Machine-learning estimates, not calculations

a film of L12 VIr3 (100) on hexagonal Tc (10-10) was studied in ML-r2SCAN+rVV10, where its work of separation equals 6.2 J m-2.
a film of cubic FeCo (110) on orthorhombic CuSbS2 (001) was studied in ML-r2SCAN+rVV10 (remark: this method failed a lab check: work of separation), where its work of separation equals 2.35 J m-2.
Within ML-r2SCAN+rVV10, a film of cubic AuZn (110) on rhombohedral LaAlO3 (10-14) (remark: this method failed a lab check: work of separation) is found to have a work of separation of 1.37 J m-2.
Within ML-r2SCAN+rVV10, P63/mmc Ru(10-10) on Cmcm ScGe(001) is found to have a work of separation of 3.65 J m-2.
Within ML-r2SCAN+rVV10, a film of tetragonal Cu2HgSiTe4 (110) on cubic BeS (110) is found to have a work of separation of 0.36 J m-2.
Within ML-r2SCAN+rVV10, Be (0001) bonded to N-terminated ε-TaN-structured TaN (11−21) (remark: this method has passed no lab check, and failed one on pairs that react) is found to have a work of separation of 2.71 J m-2.
P63/mmc Co(0001) on P63/mmc Hf(10-10) was studied in ML-r2SCAN+rVV10, where its work of separation equals 4.21 J m-2.
Within ML-r2SCAN+rVV10, a film of WC-type ZrTe (10-11) on trigonal Sc2C (10-10) is found to have a work of separation of 1.97 J m-2.
a film of hexagonal NbN (10-11) on cubic SrTiO3 (110) was studied in ML-r2SCAN+rVV10 (remark: this method failed a lab check: work of separation), where its work of separation equals 2.62 J m-2.
a film of tetragonal BaZrN2 (001) on monoclinic As2Se3 (010) was studied in ML-r2SCAN+rVV10, where its work of separation equals 0.58 J m-2.
a film of trigonal AlPO4 (0001) on rhombohedral RbLaSe2 (10-14) was studied in ML-r2SCAN+rVV10, where its work of separation equals 1.24 J m-2.
I4/mmm TiH2(101) on P42/mnm TiO2(101) was studied in ML-r2SCAN+rVV10 (remark: this method failed a lab check: work of separation), where its work of separation equals 1.76 J m-2.
Within ML-r2SCAN+rVV10, a film of hexagonal Tm (10-10) on cubic LuPd (100) is found to have a work of separation of 2.97 J m-2.
a film of hexagonal Ti (10-10) on AlB2-type YSi2 (10-10) was studied in ML-r2SCAN+rVV10, where its work of separation equals 3.5 J m-2.
Within ML-r2SCAN+rVV10, a film of hexagonal TiB2 (0001) on AlB2-type YSi2 (11-20) is found to have a work of separation of 3.46 J m-2.
Within ML-r2SCAN+rVV10, a film of SiC (110) [F-43m] on tetragonal Sr3Ti2O7 (001) is found to have a work of separation of 1.48 J m-2.
Im-3m Mo(100) on I4/mcm W2B(001) was studied in ML-r2SCAN+rVV10, where its work of separation equals 5.58 J m-2.
Within ML-r2SCAN+rVV10, a film of rock-salt PaN (100) on rhombohedral BaTiF6 (11-20) (remark: this method failed a lab check: work of separation) is found to have a work of separation of 1.33 J m-2.
Within ML-r2SCAN+rVV10, a film of rhombohedral Bi4Se3 (0001) on hexagonal Hf (0001) is found to have a work of separation of 2.87 J m-2.
Within ML-r2SCAN+rVV10, I4/mmm NbPd3(001) on Pm-3m YbIn(111) is found to have a work of separation of 2.88 J m-2.
Within ML-r2SCAN+rVV10, a film of tetragonal TiAl3 (101) on tetragonal MnAl (001) is found to have a work of separation of 3.72 J m-2.
Within ML-r2SCAN+rVV10, a film of trigonal Co2AlSi2 (0001) on fcc Ag (111) is found to have a work of separation of 2.07 J m-2.
Within ML-r2SCAN+rVV10, a film of η′-Cu6Sn5 (001) on B2 PrMg (110) is found to have a work of separation of 2.21 J m-2.
Within ML-r2SCAN+rVV10, Cmcm KCuO2(110) on I-42d CuInS2(101) is found to have a work of separation of 0.61 J m-2.
Within ML-r2SCAN+rVV10, a film of tetragonal TeO2 (101) on rhombohedral GaBO3 (10-11) is found to have a work of separation of 0.76 J m-2.
Within ML-r2SCAN+rVV10, a film of cubic CoSi2 (110) on tetragonal Rb2HgO2 (101) (remark: this method failed a lab check: work of separation) is found to have a work of separation of 0.44 J m-2.
Within ML-r2SCAN+rVV10, a film of A15 Nb3Au (110) on cubic Lu2O3 (110) (remark: this method failed a lab check: work of separation) is found to have a work of separation of 2.33 J m-2.
Ca (111) bonded to Zr-terminated SrZrO3 (010) was studied in ML-r2SCAN+rVV10 (remark: this method failed a lab check: a work of adhesion's change between two substrates), where its work of separation equals 1.2 J m-2.
Within ML-r2SCAN+rVV10, a film of perovskite Ti3AlC (100) on rock-salt KH (100) (remark: this method failed a lab check: work of separation) is found to have a work of separation of 0.89 J m-2.
a film of hexagonal Ru (10-11) on trigonal CdAs2O6 (10-10) was studied in ML-r2SCAN+rVV10 (remark: this method failed a lab check: work of separation), where its work of separation equals 2.98 J m-2.
Within ML-r2SCAN+rVV10, Pt3Sn (111) bonded to Al-terminated LiAlO2 (101) (remark: this method failed a lab check: a work of adhesion's change between two substrates) is found to have a work of separation of 1.26 J m-2.
a film of cementite-type Cr3C (010) on orthorhombic Ni3B (001) was studied in ML-r2SCAN+rVV10, where its work of separation equals 5.75 J m-2.